Within ML-r2SCAN, Sm2C3N6 in No. 12 (remark: without LO-TO splitting) is found to have a highest-frequency Γ mode without LO–TO splitting of 2117 cm⁻¹.

In3SeBr7 in No. 156 was studied in ML-r²SCAN+rVV10 (remark: without LO-TO splitting), where its highest-frequency Γ mode without LO–TO splitting equals 235 cm⁻¹.

Within ML-r2SCAN, DyO in No. 225 (remark: without LO-TO splitting) is found to have a highest-frequency Γ mode without LO–TO splitting of 402 cm⁻¹.

Within ML-r2SCAN, Pd3Th in No. 221 (remark: without LO-TO splitting) is found to have a highest-frequency Γ mode without LO–TO splitting of 149 cm⁻¹.